Bi2Se3 (bismuth selenide) [Pnma], Eu at the Bi position (Eu_{Bi}), at the allowed chemical potentials that minimize its formation energy by ML-r2SCAN+rVV10 with HSE06 band edges (remark: further charges may be stable) → E_form at the VBM (q = +2) 0.3 eV
HfSnSi2O7 [C2], O vacancy, in the growth that favours it most by ML-r2SCAN with HSE06 band edges (remark: further charges may be stable) → E_form at the VBM (q = +2) -0.8 eV
BaSrLaBiO6 [P222], Sr interstitial (Sr_{i}), at the allowed chemical potentials that minimize its formation energy by ML-r2SCAN+rVV10 with HSE06 band edges (remark: further charges may be stable) → E_form at the VBM (q = +2) -1.2 eV
BaY2Si2O7F2 [P-1], Ba vacancy, in the growth that favours it most by ML-r2SCAN with HSE06 band edges (remark: further charges may be stable) → E_form at the VBM (q = +2) 3.5 eV
Mg4ZnS5 [I-4], S interstitial (S_{i}), at the allowed chemical potentials that minimize its formation energy by ML-r2SCAN with HSE06 band edges (remark: further charges may be stable) → E_form at the VBM (q = +2) 0.5 eV
Bi2TeSe2 [R-3m], N at the Se position (N_{Se}), at the allowed chemical potentials that minimize its formation energy by ML-r2SCAN+rVV10 with HSE06 band edges (remark: further charges may be stable) → E_form at the VBM (q = +2) 3.3 eV
SrB4S7 [Pmn21], S interstitial (S_{i}), at the allowed chemical potentials that minimize its formation energy by ML-r2SCAN with HSE06 band edges (remark: further charges may be stable) → E_form at the VBM (q = +2) 1.5 eV
P2Ni4S9 [P-3c1], vacant S site (Va_{S}), at the allowed chemical potentials that minimize its formation energy by ML-r2SCAN with HSE06 band edges (remark: further charges may be stable) → E_form at the VBM (q = +2) 0.5 eV
Rb2GeCl4 [P21212], In at the Ge position (In_{Ge}), at the allowed chemical potentials that minimize its formation energy by ML-r2SCAN+rVV10 with HSE06 band edges (remark: further charges may be stable) → E_form at the VBM (q = +2) -0.5 eV
MgZn2S3 [Imm2], N at the S position (N_{S}), at the allowed chemical potentials that minimize its formation energy by ML-r2SCAN with HSE06 band edges (remark: further charges may be stable) → E_form at the VBM (q = +2) 2.3 eV
SrBi2Ta2O9 (strontium bismuth tantalate) [Cmc21], Fe at the Bi position (Fe_{Bi}), at the allowed chemical potentials that minimize its formation energy by ML-r2SCAN with HSE06 band edges (remark: further charges may be stable) → E_form at the VBM (q = +2) -0.9 eV
ZrOS (zirconium oxysulfide) [P213], As at the S position (As_{S}), at the allowed chemical potentials that minimize its formation energy by ML-r2SCAN with HSE06 band edges (remark: further charges may be stable) → E_form at the VBM (q = +2) -0.3 eV
AgLiCdCTe4 [I-4], C vacancy, in the growth that favours it most by ML-r2SCAN+rVV10 with HSE06 band edges (remark: further charges may be stable) → E_form at the VBM (q = +2) 1.5 eV
BaSm2Sb2Cl2O8 [P-1], N at the O position (N_{O}), at the allowed chemical potentials that minimize its formation energy by ML-r2SCAN with HSE06 band edges (remark: further charges may be stable) → E_form at the VBM (q = +2) 0.9 eV
ZnBeO2 [Pmn21], O interstitial (O_{i}), at the allowed chemical potentials that minimize its formation energy by ML-r2SCAN+rVV10 with HSE06 band edges (remark: further charges may be stable) → E_form at the VBM (q = +2) 2.8 eV
Sb2Se3 (antimony selenide) [Pnma], vacant Sb site (Va_{Sb}), at the allowed chemical potentials that minimize its formation energy by ML-r2SCAN+rVV10 with HSE06 band edges (remark: further charges may be stable) → E_form at the VBM (q = +2) 0.4 eV
La2Zr2O7 [Fd-3m], Au on Zr's site, in the growth that favours it most by ML-r2SCAN with HSE06 band edges (remark: further charges may be stable) → E_form at the VBM (q = +2) 0.0 eV
MgMn2GeN4 [Cm], C at the N position (C_{N}), at the allowed chemical potentials that minimize its formation energy by ML-r2SCAN with HSE06 band edges (remark: further charges may be stable) → E_form at the VBM (q = +2) 1.8 eV
LuAlS3 [P-3m1], Se at the S position (Se_{S}), at the allowed chemical potentials that minimize its formation energy by ML-r2SCAN+rVV10 with HSE06 band edges (remark: further charges may be stable) → E_form at the VBM (q = +2) 0.3 eV
Al7BN8 [Cm], N-on-B antisite defect (N_{B}), at the allowed chemical potentials that minimize its formation energy by ML-r2SCAN with HSE06 band edges (remark: further charges may be stable) → E_form at the VBM (q = +2) 4.1 eV
Sb2S2Se [R-3m], vacant Se site (Va_{Se}), at the allowed chemical potentials that minimize its formation energy by ML-r2SCAN+rVV10 with HSE06 band edges (remark: further charges may be stable) → E_form at the VBM (q = +2) 0.3 eV
Cu2CdSiS4 [Pmn21], vacant Si site (Va_{Si}), at the allowed chemical potentials that minimize its formation energy by ML-r2SCAN with HSE06 band edges (remark: further charges may be stable) → E_form at the VBM (q = +2) 2.6 eV
SrAl(BO3)F2 [P63/m], Al vacancy, in the growth that favours it most by ML-r2SCAN with HSE06 band edges (remark: further charges may be stable) → E_form at the VBM (q = +2) 4.7 eV
ZnGa2Se4 [I-4], Se vacancy, in the growth that favours it most by ML-r2SCAN+rVV10 with HSE06 band edges (remark: further charges may be stable) → E_form at the VBM (q = +2) 0.2 eV
HgCd7S8 [F-43m], Hg-on-Cd antisite defect (Hg_{Cd}), at the allowed chemical potentials that minimize its formation energy by ML-r2SCAN+rVV10 with HSE06 band edges (remark: further charges may be stable) → E_form at the VBM (q = +2) 0.5 eV
Al2SnTe [I-42d], Co on Al's site, in the growth that favours it most by ML-r2SCAN with HSE06 band edges (remark: further charges may be stable) → E_form at the VBM (q = +2) 3.0 eV
ZnSi3O8 [C2/c], C at the O position (C_{O}), at the allowed chemical potentials that minimize its formation energy by ML-r2SCAN with HSE06 band edges (remark: further charges may be stable) → E_form at the VBM (q = +2) 2.4 eV
Be5Cu10Ge5Te8Se12 [P1], vacant Ge site (Va_{Ge}), at the allowed chemical potentials that minimize its formation energy by ML-r2SCAN with HSE06 band edges (remark: further charges may be stable) → E_form at the VBM (q = +2) 2.2 eV
Mg3V2O8 [R-3m], interstitial O, in the growth that favours it most by ML-r2SCAN with HSE06 band edges (remark: further charges may be stable) → E_form at the VBM (q = +2) 1.3 eV
Mg4SiN4 [P21/c], Si vacancy, in the growth that favours it most by ML-r2SCAN with HSE06 band edges (remark: further charges may be stable) → E_form at the VBM (q = +2) 2.9 eV
BaGa2Zr2O8 [C2/c], O interstitial (O_{i}), at the allowed chemical potentials that minimize its formation energy by ML-r2SCAN with HSE06 band edges (remark: further charges may be stable) → E_form at the VBM (q = +2) 0.3 eV
YPaO4 [I41/a], Cr at the Y position (Cr_{Y}), at the allowed chemical potentials that minimize its formation energy by ML-r2SCAN with HSE06 band edges (remark: further charges may be stable) → E_form at the VBM (q = +2) -1.3 eV